These calculated values have been blurred a little, so none is exact

| Compound | Case | Method | Trap level Et − Ev (+1/0) [eV] |
|---|---|---|---|
| wurtzite AlN | nearest-neighbor Be_Al–Zr_Al pair | approximate HSE | 0.96 |